Cmcm TiSi2(010) on Fm-3m MgO(100) | ML-r²SCAN+rVV10 with HSE06 band edges (remark: this method failed a lab check) | Schottky barrier height for electrons: 2.36 eV
film of tungsten mononitride (10-12) on silver gallium selenide (101) | ML-r²SCAN+rVV10 with HSE06 band edges (remark: this method failed a lab check) | Schottky barrier height for electrons: 0.34 eV
film of ruthenium(0001) on xenon(100), coincidence cell 3 | ML-r²SCAN+rVV10 with HSE06 band edges (remark: this method failed a lab check) | Schottky barrier height for electrons: 3.09 eV
film of iron(110) on strontium metasilicate (100), coincidence cell 3 | ML-r²SCAN+rVV10 with HSE06 band edges (remark: this method failed a lab check) | Schottky barrier height for electrons: 2.13 eV
Cmmm BiTi8O7(010) on Fdd2 Ba3P4(100) | ML-r²SCAN+rVV10 with HSE06 band edges (remark: this method failed a lab check) | Schottky barrier height for electrons: 0.30 eV
film of titanium disilicide (021) (Cmcm) on calcium iodide (0001) | ML-r²SCAN+rVV10 with HSE06 band edges (remark: this method failed a lab check) | Schottky barrier height for electrons: 2.09 eV
film of indium(110) on LaCuO2(01-12) | ML-r²SCAN+rVV10 with HSE06 band edges (remark: this method failed a lab check) | Schottky barrier height for electrons: 1.44 eV
film of nickel disilicide (111) on potassium hexachlorostannate (100) | ML-r²SCAN+rVV10 with HSE06 band edges (remark: this method failed a lab check) | Schottky barrier height for electrons: 0.64 eV